Estimates for ideal, clean interfaces

Ir(111) (Fm-3m)/ZrSi2(021) (Cmcm) was studied in estimated r2SCAN+rVV10, where its work per unit area to separate the interface into two free surfaces equals 4.9 J m-2. Cmcm LaRh(010) on Fd-3m MgAl2O4(100) was studied in estimated r2SCAN+rVV10 (remark: this method failed a lab check: work of separation), where its work per unit area to separate the interface into two free surfaces equals 2.2 J m-2. Within estimated r2SCAN+rVV10, Re(0001) (P63/mmc)/BiGaO3(010) (Pcca) (remark: this method failed a lab check: work of separation) is found to have a work per unit area to separate the interface into two free surfaces of 0.8 J m-2. Within estimated r2SCAN+rVV10, ScSi(111) (Cmcm)/Ti6Ge5(010) (Ibam) is found to have a work per unit area to separate the interface into two free surfaces of 2.4 J m-2.